{"formula": "Ge₇AsF₃₂", "sg": "I4̄3m", "xc": "ML-r2SCAN and r2SCAN+rVV10", "Δn": 0.004}
{"formula": "RbAgPtF₆", "sg": "P312", "xc": "ML-DFT-HSE06", "Δn": 0.095}
{"formula": "Cr₁₅In₂Au₃O₃₀", "sg": "P1", "xc": "ML-HSE06, on the structure from r2SCAN+U, of the electrons alone, at long wavelengths", "Δn": 0.150}
{"formula": "ordered Li₂CuAs₀.₅P₀.₅", "sg": "Pmn2₁", "xc": "ML-r2SCAN, of the electrons alone, at long wavelengths", "Δn": 0.393}